Output of a DFT surrogate for real and hypothetical materials (not first-principles results):

Calculations on the (1 1 0) surface of Ag2 Ga2 Mg1 S8 Zn3 (space group P-4) with ML-r2SCAN+rVV10 yield a surface energy of 0.67 J/m2.
With ML-r2SCAN, we obtain for the (110) surface of Cd4Ge3SiAs8 (space group P-4) a surface energy of 0.63 J/m2.
With ML-r2SCAN, we obtain for the (1 0 0) surface of Ag1 Al1 Ge1 In3 O6 (space group P21/c) a surface energy of 0.49 J/m2.
Calculations on the (1 1 0) surface of Ir1 Mn2 O6 (space group Pbcn) with ML-r2SCAN+U yield a surface energy of 1.33 J/m2.
With ML-r2SCAN, we obtain for the (11-21) surface of Ta4HgI2N6Cl3 (space group P321) a surface energy of 0.26 J/m2.
Calculations on the (100) surface of Ba3RhAs3 (space group Cmme) with ML-RPBE yield a surface energy of 0.30 J/m2.
With ML-r2SCAN+rVV10, we obtain for the (0 0 1) surface of In2 Pd1 Se4 (space group P4/mcc) a surface energy of 0.28 J/m2.
Calculations on the (3 1 0) surface of C3 Sb1 Y2 (space group C2/m) with ML-PBEsol yield a surface energy of 0.74 J/m2.
With ML-PBEsol, we obtain for the (001) surface of Sc5Ta2B12 (space group P2/m) a surface energy of 2.29 J/m2.
With ML-r2SCAN, we obtain for the (1 1 0) surface of Ni2 Te2 Tl1 (space group I4/mmm) a surface energy of 0.28 J/m2.
Calculations on the (1 1 -1) surface of Cl2 Pd1 Se1 (space group P-1) with ML-r2SCAN+rVV10 yield a surface energy of 0.27 J/m2.
Calculations on the (0 0 1) surface of In3 Sc2 Se6 Y1 (space group C2/m) with ML-r2SCAN+rVV10 yield a surface energy of 0.29 J/m2.
With ML-r2SCAN, we obtain for the (100) surface of MnPb2Se4 (space group Fd-3m) a surface energy of 0.24 J/m2.
Calculations on the (2 2 1) surface of Cu1 Mn1 Zr4 (space group P4/mcc) with ML-r2SCAN yield a surface energy of 1.78 J/m2.
With ML-r2SCAN, we obtain for the (2 3 1) surface of Co4 V1 (space group I4/m) a surface energy of 2.72 J/m2.
Calculations on the (0 0 1) surface of B2 Ba1 Rh6 (space group Cmce) with ML-r2SCAN+rVV10 yield a surface energy of 1.76 J/m2.